## tetragonal KLaCr2O8 (potassium lanthanum chromium oxide) in I-4m2
ML-HSE06 results
predicted band gap including spin-orbit coupling: 3.83 eV

## rhombohedral TlBiO2 (thallium bismuth oxide) in R-3m
ML-r2SCAN+rVV10 results
predicted band gap including spin-orbit coupling: 0.74 eV

## monoclinic Si2Ag6Sn3Se17 in P2_1/c
ML-HSE06 results
predicted band gap including spin-orbit coupling: 1.06 eV

## monoclinic RbAcTiS4 (rubidium actinium titanium sulfide) in P2_1/m
ML-r2SCAN+rVV10 results
predicted band gap including spin-orbit coupling: 2.58 eV

## Ca3In2Sn2 in Immm
ML-r²SCAN results
predicted band gap including spin-orbit coupling: 0.00 eV

## monoclinic Ca3CuTa2O9 (calcium copper tantalum oxide) in C2/m
ML-r2SCAN+U results
predicted band gap including spin-orbit coupling: 2.05 eV

## triclinic Bi8In2GeIrTa4O28 in P1
ML-HSE06 results
predicted band gap including spin-orbit coupling: 1.48 eV

## cubic MgSiBi in F-43m
ML-HSE06 results
predicted band gap including spin-orbit coupling: 0.00 eV

## triclinic Ba5In5Sn10As13 (barium indium tin arsenide) in P1
ML-r²SCAN results
predicted band gap including spin-orbit coupling: 0.25 eV

## rhombohedral KTlPbO4 (potassium thallium lead oxide) in R-3m
ML-r²SCAN results
predicted band gap including spin-orbit coupling: 1.21 eV

## tetragonal Ba2RuPt3Ga4 intermetallic in P-4m2
ML-r²SCAN results
predicted band gap including spin-orbit coupling: 0.00 eV

## trigonal strontium metavanadate in P-3
ML-HSE06 results
predicted band gap including spin-orbit coupling: 3.94 eV